ML-r2SCAN gives GaVO4 (P-1, triclinic) (at 300 kelvin) a median group velocity vg of the heat carriers of 3.25 km/s.

ML-r2SCAN gives Ca2La2ZnW2O12 (R-3, rhombohedral) (at 300 kelvin) a median group velocity vg of the heat carriers of 2.66 km/s.

ML-r2SCAN predicts that Ba2ZnCr3O12 (C2/m, monoclinic) (at 300 kelvin) has a median group velocity vg of the heat carriers of 1.95 km/s.

ML-r2SCAN predicts that TlNbO4 (Cmc21) (at 300 K) has a median group velocity vg of the heat carriers of 2.16 km/s.

ML-r2SCAN predicts that PdGaSbO6 (P42nm) (at 300 K) has a median group velocity vg of the heat carriers of 3.82 km/s.

ML-r2SCAN predicts that Li20Co8BiO20 (P4_2/nmc, tetragonal) (at 300 kelvin) has a median group velocity vg of the heat carriers of 3.31 km/s.

ML-r2SCAN+rVV10 gives AlS2 (P-1, triclinic) (at 300 kelvin) a median group velocity vg of the heat carriers of 3.51 km/s.

ML-r2SCAN predicts that FeGeS (P2_1/c, monoclinic) (at 300 kelvin) has a median group velocity vg of the heat carriers of 3.77 km/s.

ML-r2SCAN+U gives HfCoTeO6 (P-31c) (at 300 K) a median group velocity vg of the heat carriers of 2.83 km/s.

ML-r2SCAN gives BaZr4(PO4)6 (R-3, rhombohedral) (at 300 kelvin) a median group velocity vg of the heat carriers of 2.09 km/s.

ML-r2SCAN predicts that Ag2AlBSe4 (I-4, tetragonal) (at 300 kelvin) has a median group velocity vg of the heat carriers of 1.32 km/s.

ML-r2SCAN+rVV10 predicts that Cs3ScAs2 (I4/m) (at 300 K) has a median group velocity vg of the heat carriers of 1.33 km/s.

ML-r2SCAN gives Mg4ScAl7Se4S12 (Fdd2, orthorhombic) (at 300 kelvin) a median group velocity vg of the heat carriers of 2.62 km/s.

ML-r2SCAN predicts that ZnPdF4 (I4/mcm, tetragonal) (at 300 kelvin) has a median group velocity vg of the heat carriers of 2.33 km/s.

ML-r2SCAN+U predicts that Ba2CoF6 (Cmce, orthorhombic) (at 300 kelvin) has a median group velocity vg of the heat carriers of 2.14 km/s.

ML-r2SCAN+rVV10 predicts that Cs2Ag2TiTe4 (C222) (at 300 K) has a median group velocity vg of the heat carriers of 1.29 km/s.

ML-r2SCAN gives AlScSe3 (Pnma, orthorhombic) (at 300 kelvin) a median group velocity vg of the heat carriers of 1.98 km/s.

ML-r2SCAN gives C5H8N10 (R-3c, rhombohedral) (at 300 kelvin) a median group velocity vg of the heat carriers of 2.18 km/s.

ML-r2SCAN predicts that YRhB2O6 (Fd-3m, cubic) (at 300 kelvin) has a median group velocity vg of the heat carriers of 3.71 km/s.

ML-r2SCAN+rVV10 gives CaGa2Te4 (Cccm, orthorhombic) (at 300 kelvin) a median group velocity vg of the heat carriers of 1.63 km/s.

ML-r2SCAN+U predicts that CrZrSnO6 (P4_2nm, tetragonal) (at 300 kelvin) has a median group velocity vg of the heat carriers of 3.59 km/s.

ML-r2SCAN+U predicts that Sr2Co3O8 (P-1, triclinic) (at 300 kelvin) has a median group velocity vg of the heat carriers of 3.41 km/s.

ML-r2SCAN+U gives NiWPdO4 (Imma, orthorhombic) (at 300 kelvin) a median group velocity vg of the heat carriers of 2.35 km/s.

ML-r2SCAN predicts that NaNb2PS10 (Pc, monoclinic) (at 300 kelvin) has a median group velocity vg of the heat carriers of 1.73 km/s.

ML-r2SCAN gives RbBeScO3 (P2_1/m, monoclinic) (at 300 kelvin) a median group velocity vg of the heat carriers of 3.21 km/s.

ML-r2SCAN gives PdThS2 (P3m1, trigonal) (at 300 kelvin) a median group velocity vg of the heat carriers of 1.88 km/s.

ML-r2SCAN predicts that Mn4RuS3O3 (R-3c, rhombohedral) (at 300 kelvin) has a median group velocity vg of the heat carriers of 2.70 km/s.

ML-r2SCAN+U predicts that LiMnV2O7 (C2, monoclinic) (at 300 kelvin) has a median group velocity vg of the heat carriers of 2.86 km/s.

ML-r2SCAN+rVV10 predicts that YPS4 (P-1, triclinic) (at 300 kelvin) has a median group velocity vg of the heat carriers of 2.31 km/s.

ML-r2SCAN+rVV10 predicts that Rb4Li2Gd2HfTe12 (P-1, triclinic) (at 300 kelvin) has a median group velocity vg of the heat carriers of 1.34 km/s.

ML-r2SCAN predicts that Mg7Si15Hg7GeAs30 (P23, cubic) (at 300 kelvin) has a median group velocity vg of the heat carriers of 1.90 km/s.

ML-r2SCAN gives Ti2Al3GaO8F4 (Pnma, orthorhombic) (at 300 kelvin) a median group velocity vg of the heat carriers of 4.36 km/s.